Machine-learning estimates, not calculations

Calculations on Cu on Hf's site next to a vacancy of Hf in HfO2 (space group Pca21) with ML-estimated HSE06 yield an E_bind (Fermi level at the host's own trapped hole's level, > 0 is attractive) of 0.98 eV.
With estimated HSE06, we obtain for Be on In's site next to interstitial Na in InGaZnO4 (space group P2/m) (an ordered alloy) an E_bind ((Be_{In}-Na_{i})[0] formed from Be_{In}[-1] + Na_{i}[+1], > 0 is attractive) of 0.86 eV.
With surrogate HSE06, we obtain for a Sc_{B}-W_{B} pair in h-BN an E_bind ((Sc_{B}-W_{B})[-1] formed from Sc_{B}[0] + W_{B}[-1], > 0 is attractive) of 1.11 eV.
With ML-estimated HSE06, we obtain for a Mg_{In}-S_{O} pair in bixbyite In2O3 (space group Ia-3, #206) an E_bind ((Mg_{In}-S_{O})[+3] formed from Mg_{In}[-1] + S_{O}[+4], > 0 is attractive) of 2.6 eV.
Calculations on an As_{O}-Hf_{Al} pair in θ-Al2O3 (space group C2/m, #12) with ML-predicted HSE06 yield an E_bind (Fermi energy at the conduction band edge, > 0 is attractive) of 0.43 eV.
With ML-predicted HSE06, we obtain for a Ca_{In}-V_{P} pair in InP an E_bind ((Ca_{In}-V_{P})[0] formed from Ca_{In}[-1] + V_{P}[+1], > 0 is attractive) of 0.82 eV.
With surrogate HSE06, we obtain for a vacancy of O next to interstitial Cu in alpha-quartz SiO2 (space group P3221) an E_bind ((V_{O}-Cu_{i})[+3] formed from V_{O}[+2] + Cu_{i}[+1], > 0 is attractive) of -1.45 eV.
Calculations on Al on Ga's site next to Ga on N's site in wurtzite GaN (space group P63mc) with surrogate HSE06 yield an E_bind (Fermi energy at the valence band edge, > 0 is attractive) of 0.26 eV.
Calculations on a Fe_{Al}-N_{i} pair in AlN with estimated HSE06 yield an E_bind ((Fe_{Al}-N_{i})[+1] formed from Fe_{Al}[0] + N_{i}[+1], > 0 is attractive) of 0.63 eV.
Calculations on a B_{Si}-C_{Ge} pair in zinc-blende Si0.5Ge0.5 (space group F-43m, #216) (an ordered alloy) with surrogate HSE06 yield an E_bind (Fermi energy at the conduction band edge, > 0 is attractive) of -0.48 eV.
With estimated HSE06, we obtain for interstitial H next to interstitial H in rutile GeO2 (space group P42/mnm) an E_bind ((H_{i}-H_{i})[0] formed from H_{i}[+1] + H_{i}[+1] + 2 e⁻, > 0 is attractive) of 0.23 eV.
Calculations on B on C's site next to interstitial Cu in C (space group Fd-3m) with ML-HSE06 yield an E_bind ((B_{C}-Cu_{i})[-1] formed from B_{C}[-1] + Cu_{i}[0], > 0 is attractive) of 0.32 eV.
With ML-predicted HSE06, we obtain for a Be_{Ga}-Ca_{In} pair in CuAu-type In0.5Ga0.5As (an ordered alloy) an E_bind (Fermi energy at the conduction band edge, > 0 is attractive) of -0.29 eV.
Calculations on a Mg_{Ge}-Ni_{i} pair in Ge with ML-predicted HSE06 yield an E_bind (Fermi energy at mid-gap, > 0 is attractive) of 0.41 eV.
Calculations on a Be_{Zn}-Hf_{Zn} pair in ZnTe with surrogate HSE06 yield an E_bind ((Be_{Zn}-Hf_{Zn})[+2] formed from Be_{Zn}[0] + Hf_{Zn}[+2], > 0 is attractive) of 0.11 eV.
With surrogate HSE06, we obtain for a Sb_{Hf}-V_{Si} pair in zircon-type HfSiO4 an E_bind (Fermi energy at mid-gap, > 0 is attractive) of 2.01 eV.